A machine-learned model estimated all of the following values to approximate the stated functional; they are not calculations or measurements. Some random noise has been added.

Going by estimated DFT-HSE06, the E_bind for neutral pair from neutral constituents (positive means attraction) for Au on Ga's site next to Pt on Ga's site in β-Ga2O3 (C2/m) should be 0.1 eV.
With estimated DFT-HSE06, the binding energy for neutral pair from neutral constituents (energy cost of separating the pair) for the (Si_N–Si_N) defect complex in wurtzite GaN (P63mc, hexagonal) is 1.96 eV.
Within the estimated DFT-r2SCAN approximation, the best-site segregation energy (interface minus semiconductor interior) for Ru on Si (111) with antimony occupying one Si site at the interface (remark: an idealized interface) takes the value -0.8 eV.
Estimated r²SCAN+rVV10 predicts the relaxed interfacial work of separation for Al<sub>3</sub>Sc (111) deposited over carbon at a coverage of 0.50 ML on TiSi (001) (remark: this method has passed no lab check, and failed one on pairs that react) to be 2.08 J/m2.
The short answer is that the estimated DFT-HSE06 binding energy Eb (> 0 is attractive) for neutral defects for a cobalt interstitial defect next to a boron interstitial defect in zinc blende silicon carbide is 1.8 eV.
The estimated DFT-HSE06 value of the full dissociation energy (cost of separating the cluster into a vacancy and individual dopants, all neutral) for the vacancy-dopant cluster SnMg3V in diamond cubic Si (Fd-3m) is 5.7 eV.
